To the reader: each result here is what a machine-learned model estimates the named functional would give, not a calculation or measurement. Some random noise has been added.

Result for a cluster of one Al and three Zn substituted next to a vacancy in diamond-cubic Ge, ML-HSE06 level, total binding energy (energy released on assembling the neutral cluster from isolated neutral defects): about 2.97 eV.
Entry for a complex of one vacancy and one Zn and three Si on adjoining lattice sites in diamond-cubic Ge (Fd-3m, cubic) (remark: all defects neutral): ML-HSE06 overall binding energy = about 1.45 eV.
The value we adopt for the ML-HSE06 E_b for neutral defects (positive if bound) of the Fe_{i}–Ti_{i} complex in Si is 1.3 eV.
The ML-HSE06 value of the pairing energy for neutral pair from neutral constituents (positive means attraction) for a complex of Cr replacing Si and Re replacing Si in zinc-blende Si₀.₅Ge₀.₅ (F4̄3m, No. 216, atomically ordered alloy) is 0.45 eV.
For a single As4V defect in diamond cubic Si (Fd-3m), the total association energy (energy released when the vacancy and all dopants come together, all species neutral) expected from ML-HSE06 is 7.7 eV.
We consider the complex formed when zirconium at an interstitial site joins a cluster of three In substituted next to a vacancy in diamond-cubic Ge (No. 227) (remark: all defects neutral), for which the ML-HSE06 incremental interstitial binding energy is 1.8 eV.
For the Nb_Ge–Ba_Si complex in zinc blende SiGe (an ordered alloy), we find the ML-HSE06 binding energy (positive if they attract) (between neutral defects) to be 2.85 eV.
Entry for a Hf_Si-Sc_i pair in zinc-blende Si0.5Ge0.5 (alloy with ordered site occupancy): ML-HSE06 E_bind (positive if bound) for neutral pair from neutral constituents = 1.62 eV.
According to ML-HSE06, the binding energy Eb for neutral defects (> 0 is attractive) for a boron–barium defect pair (B_Si–Ba_Ge) in zinc-blende Si0.5Ge0.5 (F-43m, an ordered alloy) equals 1.0 eV.
Modelling the In_Si-F_i complex in zincblende Si0.5Ge0.5 (F-43m, atomically ordered alloy) with ML-HSE06, one finds that the Eb (positive if bound) for neutral pair from neutral constituents is 0.8 eV.
In the case of the manganese interstitial trapped by a vacancy with three In on neighbouring lattice sites in diamond cubic Si (Fd-3m), the neutral-interstitial binding energy from ML-HSE06 is about 1.9 eV.
Estimated stepwise interstitial binding energy for the defect in diamond-cubic Ge (Fd-3m) made by adding an extra carbon atom between lattice sites to the Sb4V complex (remark: all defects neutral) (ML-HSE06): 0.8 eV.
Going by ML-HSE06, the pair binding energy (positive if bound) for neutral defects for a copper–nickel defect pair (Cu_i–Ni_i) in zinc-blende Si0.5Ge0.5 (#216, ordered mixed crystal) should be 0.74 eV.
At the ML-HSE06 level, the pairing energy (positive if bound) for neutral defects for the Pd-C pair (Pdᵢ–Cᵢ) in zinc-blende SiGe (F4̄3m, #216, modeled as an ordered alloy) is 1.62 eV.
Q: What is the ML-HSE06 binding energy E_b for neutral defects (positive = bound) for a substitutional F impurity at the Si site paired with a substitutional Br impurity at the Si site (FSi–BrSi) in zinc-blende Si0.5Ge0.5 (F-43m, cubic, long-range-ordered alloy)? A: 1.67 eV.
Q: What is the ML-HSE06 binding energy of the complex (neutral pair from neutral constituents, > 0 is attractive) for the cadmium–platinum complex (Cd_Ge–Ptᵢ) in zinc-blende SiGe (an ordered alloy)? A: 1.9 eV.
The ML-HSE06 association energy for neutral defects (positive means attraction) for a Li$_\text{i}$-Ag$_\text{Ge}$ pair in α-germanium is 1.09 eV.
